Learned estimates of DFT results for possibly hypothetical materials.

When Ru2IrGa4 (space group I4/mmm) is calculated with ML-DFT-r2SCAN (remark: probably metallic, and in good metals electrons carry most of the heat), the minimum lattice thermal conductivity κ_min is 1.1 W m⁻¹ K⁻¹.